Values estimated by a neural network for materials that may not exist (not simulated directly):

Calculations on ZnBaSi3P4(001) surface (space group P4/mmm) (from the bulk band edges) with ML-r²SCAN yield an ionization potential of 2.10 eV.